Machine-learning estimates, not calculations

## Ni2In3(10-10)/hexagonal MoS2(0001) junction
ML-r²SCAN+rVV10 results
remark: this method failed a lab check: work of separation
work of separation (WoS): 0.9 J/m²

## Ru7B3(10-10)/V(110) junction
ML-r²SCAN+rVV10 results
work of separation (WoS): 5.9 J/m²

## CoGa(110)/CaNb2O4(100) junction
ML-r²SCAN+rVV10 results
remark: this method failed a lab check: work of separation
work of separation (WoS): 1.7 J/m²

## Lu(0001)/LaPd3(100) junction
ML-r²SCAN+rVV10 results
work of separation (WoS): 4.3 J/m²

## MoP2(010)/V3Sb(100) junction
ML-r²SCAN+rVV10 results
work of separation (WoS): 3.1 J/m²

## Im-3m Nb(111) on P63/mmc Mo2GaC(0001)
ML-r²SCAN+rVV10 results
work of separation (WoS): 4.8 J/m²

## NbGe2(0001)/GaPO4(0001) junction
ML-r²SCAN+rVV10 results
remark: this method failed a lab check: work of separation
work of separation (WoS): 2.2 J/m²

## ScGe(111)/BaS3(100) junction
ML-r²SCAN+rVV10 results
remark: this method failed a lab check: work of separation
work of separation (WoS): 1.6 J/m²

## Ag(111)/AgAlTe2(110) junction
ML-r²SCAN+rVV10 results
remark: this method failed a lab check: work of separation
work of separation (WoS): 0.9 J/m²

## NiSb(10-10)/Rb2Te(111) junction
ML-r²SCAN+rVV10 results
remark: this method failed a lab check: work of separation
work of separation (WoS): 0.4 J/m²

## PtTe2(0001)/NiSb(10-11) junction
ML-r²SCAN+rVV10 results
work of separation (WoS): 1.3 J/m²

## Lu2Si2O7(010)/Cs2SnCl6(111) junction
ML-r²SCAN+rVV10 results
work of separation (WoS): 0.7 J/m²

## CeO2(111)/ZnPdF6(0001) junction
ML-r²SCAN+rVV10 results
work of separation (WoS): 0.9 J/m²

## RuAl(100)/cubic ZrO2(111) junction
ML-r²SCAN+rVV10 results
remark: this method failed a lab check: work of separation
work of separation (WoS): 2.2 J/m²

## PdHg(110)/SrMg2Bi2(10-11) junction
ML-r²SCAN+rVV10 results
remark: this method failed a lab check: work of separation
work of separation (WoS): 1 J/m²

## P63/mmc Ti2InN(0001) on C2/m TaTe2(20-1)
ML-r²SCAN+rVV10 results
work of separation (WoS): 2 J/m²

## Bi2MgO6(110)/VFeSb(110) junction
ML-r²SCAN+rVV10 results
work of separation (WoS): 4.6 J/m²

## ThN(100)/CaMoO4(001) junction
ML-r²SCAN+rVV10 results
remark: this method failed a lab check: work of separation
work of separation (WoS): 1.9 J/m²

## ZnIn2Te4(100)/GdInO3(10-10) junction
ML-r²SCAN+rVV10 results
work of separation (WoS): 0.8 J/m²

## Im-3m Fe(110) on C2/m Ni3Sn4(001)
ML-r²SCAN+rVV10 results
work of separation (WoS): 3.3 J/m²

## hexagonal CdS(10-10)/CaS(100) junction
ML-r²SCAN+rVV10 results
work of separation (WoS): 0.5 J/m²

## Y5Ge3(0001)/RbSmS2(0001) junction
ML-r²SCAN+rVV10 results
remark: this method failed a lab check: work of separation
work of separation (WoS): 1 J/m²

## R-3m PtCoO2(0001) on P63/m Nb3Se4(10-10)
ML-r²SCAN+rVV10 results
work of separation (WoS): 2.9 J/m²

## Pbcn Mo2C(010) on R-3m KErS2(10-14)
ML-r²SCAN+rVV10 results
remark: this method failed a lab check: work of separation
work of separation (WoS): 1.5 J/m²

## NbGa3(101)/Pd2Si(10-10) junction
ML-r²SCAN+rVV10 results
work of separation (WoS): 3.1 J/m²

## NaInSe2(10-14)/Mg2GeO4(110) junction
ML-r²SCAN+rVV10 results
work of separation (WoS): 1.1 J/m²

## PmPo(100)/AlSb(100) junction
ML-r²SCAN+rVV10 results
remark: this method failed a lab check: work of separation
work of separation (WoS): 1.3 J/m²

## Ce(111) on YF3(010) (β-YF3 structure)
ML-r²SCAN+rVV10 results
remark: this method failed a lab check: a work of adhesion's change between two substrates
interfacial cleavage energy: 0.7 J/m²

## HfB2(0001)/HfIr3(110) junction
ML-r²SCAN+rVV10 results
work of separation (WoS): 6.6 J/m²

## KBr(001) covered by Al(001)
ML-r²SCAN+rVV10 results
remark: this method failed a lab check: a work of adhesion's change between two substrates
interfacial cleavage energy: 0.3 J/m²

## TbMg(111)/hexagonal MoS2(0001) junction
ML-r²SCAN+rVV10 results
remark: this method failed a lab check: work of separation
work of separation (WoS): 1.7 J/m²

## Hf(10-11)/Nb3B2(100) junction
ML-r²SCAN+rVV10 results
work of separation (WoS): 4.5 J/m²